Estimates, from a fitted model

# ML-estimated refractive index; ML-estimated formation enthalpy [eV atom⁻¹]; ML-estimated zero-frequency dielectric constant; ML-estimated Debye θ [K]; ML-estimated polycrystalline bulk modulus [GPa]
SCN | 1.9 0.50 4.38 210 8.4
Sr₁₀Sn₆SiO₂₄ | 1.9 -2.78 18.3 480 140
K₂H₂SO₅ (No. 4) | 1.5 -1.77 5.7 310 26.1
NaTiBO₄ | 1.9 -2.85 15.9 530 77
NaCaSb | 3.1 -0.91 14.8 270 33.2
Sn₀.₈BaNi₀.₂O₀.₀₈F₄ | 1.7 -3.22 14.9 240 37.7
Al₄Bi₂Se₉ (No. 55) | 3.0 -0.79 18.3 200 28.4
BaZr0.5Hf0.5O3 | 2.1 -3.71 42.1 500 162